ML-r2SCAN+rVV10 gives non-crystalline indium silicon zinc oxide (Si/(In+Si+Zn) = 0.36, Zn/(In+Si+Zn) = 0.04) (remark: a learned potential made the glass) a dens. of 5.2 g/cm³. ML-r²SCAN gives SeV₆Rh (P4mm) a formation enthalpy of -0.3 eV/atom.